Estimated by a model fitted to DFT

- In(001) on TiAl3(101): ML-predicted r2SCAN+rVV10 work of separation (WoS) 2.22 J/m^2
- RuAl(110) on FeSn(10-10): ML-predicted r2SCAN+rVV10 work of separation (WoS) 2.58 J/m^2
- ferroelectric orthorhombic HfO2(100) on TlAgTe(100): ML-predicted r2SCAN+rVV10 work of separation (WoS) 0.43 J/m^2
- I4/mmm TiAl3(101) on Pm-3m TbHg(100): ML-predicted r2SCAN+rVV10 work of separation (WoS) 2.95 J/m^2
- Co2FeAl(111) on InS(010): ML-predicted r2SCAN+rVV10 (remark: this method failed a lab check: work of separation) work of separation (WoS) 2.7 J/m^2
- I41/a SrZnF4(101) on P-3m1 CaMg2N2(10-11): ML-predicted r2SCAN+rVV10 work of separation (WoS) 1.59 J/m^2
- Tc(0001) on Cu3Au(111): ML-predicted r2SCAN+rVV10 work of separation (WoS) 4.24 J/m^2
- Cmcm YGe3(010) on Fm-3m Pd(110): ML-predicted r2SCAN+rVV10 work of separation (WoS) 4.59 J/m^2
- Ag2BaS2(0001) on Th3N4(0001): ML-predicted r2SCAN+rVV10 work of separation (WoS) 0.91 J/m^2
- cubic CuI(110) on InAs(100): ML-predicted r2SCAN+rVV10 work of separation (WoS) 0.25 J/m^2
- LiPd(0001) on TlAgTe(001): ML-predicted r2SCAN+rVV10 (remark: this method failed a lab check: work of separation) work of separation (WoS) 1.45 J/m^2
- Sc3InN(110) on Cd(0001): ML-predicted r2SCAN+rVV10 work of separation (WoS) 1.65 J/m^2
- Pt2Si(100) on Ti3InN(100): ML-predicted r2SCAN+rVV10 work of separation (WoS) 3.38 J/m^2
- F-43m CdS(110) on I4/mmm Na2HgO2(001): ML-predicted r2SCAN+rVV10 work of separation (WoS) 0.31 J/m^2
- Ta(110) on RhF3(10-14): ML-predicted r2SCAN+rVV10 (remark: this method failed a lab check: work of separation) work of separation (WoS) 5.17 J/m^2
- VN(100) on YbSi2(11-21): ML-predicted r2SCAN+rVV10 work of separation (WoS) 1.29 J/m^2